Formula & Symmetry & Method & Transport spin polarisation [%] \\
\hline
Ni$_3$Sb$_2$Te$_2$ & C2/m & ML-DFT-r2SCAN & 15 \\
Y$_6$Co$_5$Cu & Immm & ML-DFT-r2SCAN & 67 \\
SrMgAl$_3$NiAu$_6$ & Pmmm & ML-DFT-r2SCAN & 10 \\
Mn$_2$Pd$_6$B & Fm$\bar{3}$m & ML-DFT-r2SCAN & 57 \\
Y15Tl4In6Ni3Au2 & Pnma & ML-DFT-r2SCAN & 0 \\
Al$_6$In$_3$Ni$_2$RuPt$_{12}$ & P6$_3$/mmc & ML-DFT-r2SCAN & 14 \\
CaMgFe$_4$ & P$\bar{3}$m1 & ML-DFT-r2SCAN & 60 \\
Na3Sc9Co3BIr7 & C2221 & ML-DFT-r2SCAN & 14 \\
V$_4$Fe$_8$Ga$_3$Si & Pm$\bar{3}$m & ML-DFT-r2SCAN & 4 \\
Ti2V2Pd & I4/mmm & ML-DFT-r2SCAN & 0 \\
Cr4Mn2Ga3C3 & C2/c & ML-DFT-r2SCAN & 2 \\
GdMn2 & Fd-3m & ML-DFT-r2SCAN & 9 \\
BaAg$_2$CrF$_8$ & P2/m & ML-r2SCAN+U & 99 \\
ThNiC$_2$ & Pnma & ML-DFT-r2SCAN & 9 \\
Pt$_2$MnIn & I4/mmm & ML-DFT-r2SCAN & 40 \\
KLu12Cu3Te5Se6 & Cm & ML-r2SCAN+rVV10 & 2 \\